Learned estimates of DFT results

| crystal | space group | functional | magnetisation [T] |
|---|---|---|---|
| SrIr₂O₅ | Imma | ML-r2SCANh | 0.01 |
| MnSiAg2Se2S2 | I-4 | ML-r2SCAN+rVV10 | 0.00 |
| PuV₂O₈ | Cm | ML-r2SCAN | 0.13 |
| Ti₂IrAl₃ | P6₃/mmc | ML-r2SCAN | 0.25 |
| RuCo2O6 | P42/mnm | ML-r2SCAN+U | 0.13 |
| AgCoAs | P4/nmm | ML-PBEsol | 0.04 |
| Sr₂Ac₄Cu₄O₁₃ | Cmmm | ML-r2SCAN | 0.00 |
| Y₇ScMn₈CoRu₇C₁₆ | P4mm | ML-r2SCAN | 0.01 |